Neural-network predictions for real and hypothetical materials (not simulated directly):

ML-DFT-r2SCAN predicts that Sr2LaNbO6 (space group P21/c) has an electron effective mass of 1.02 m₀.
ML-DFT-r2SCAN predicts that Sr2Ti2ZnGeO10 (space group P-421m) has an electron effective mass of 2.34 m₀.
ML-DFT-r2SCAN predicts that ZnVO3F (space group #11) has an electron effective mass of 4.6 m₀.
ML-DFT-r2SCAN predicts that AgZnRhF6 (space group #163) has an electron effective mass of 5.8 m₀.
ML-r2SCAN+rVV10 gives C6H4FSO2Pb (space group #15) an electron effective mass of 2.39 m₀.
ML-r2SCAN+rVV10 predicts that Ra3Cr2S6 (space group #167) has an electron effective mass of 3.0 m₀.
ML-r2SCAN+rVV10 predicts that MgAuGaSe4 (space group #82) has an electron effective mass of 0.57 m₀.
ML-DFT-r2SCAN gives Ba3AlN3 (space group #176) an electron effective mass of 0.35 m₀.
ML-r2SCAN+rVV10 predicts that CsSrCl3 (cesium strontium chloride) (space group #221) has an electron effective mass of 0.39 m₀.
ML-r2SCAN+rVV10 predicts that Cs2MgHfSe4 (space group #121) has an electron effective mass of 0.96 m₀.
ML-DFT-r2SCAN gives KFeReO6 (space group P312) an electron effective mass of 3.3 m₀.
ML-r2SCAN+rVV10 predicts that C12H7S2O7Gd (space group #9) has an electron effective mass of 7.9 m₀.
ML-DFT-r2SCAN predicts that LaFeN2 (space group P3121) has an electron effective mass of 3.3 m₀.
ML-r2SCAN+rVV10 gives C17H12ClN3O5 (space group #2) an electron effective mass of 9.3 m₀.
ML-DFT-r2SCAN predicts that BeAlBS4 (space group I-4) has an electron effective mass of 0.46 m₀.
ML-r2SCAN+U gives K2Co3V2O8(OH)2 (space group #12) an electron effective mass of 15.0 m₀.
ML-DFT-r2SCAN gives Ca3BiF12 (space group #5) an electron effective mass of 17.3 m₀.
ML-r2SCAN+rVV10 predicts that HfI2O5 (space group #15) has an electron effective mass of 0.84 m₀.
ML-DFT-r2SCAN gives Zn3GaN3 (space group #19) an electron effective mass of 0.120 m₀.
ML-r2SCAN+U predicts that Tl2U3MoO12 (space group #166) has an electron effective mass of 9.2 m₀.
ML-DFT-r2SCAN gives Y2W4O15 (space group P21/c) an electron effective mass of 4.3 m₀.
ML-DFT-r2SCAN gives LiNaEuTaO5 (space group #129) an electron effective mass of 18.6 m₀.
ML-DFT-r2SCAN gives ZnU2O6 (space group #136) an electron effective mass of 6.8 m₀.
ML-r2SCAN+rVV10 predicts that La2TeS2 (space group #109) has an electron effective mass of 0.70 m₀.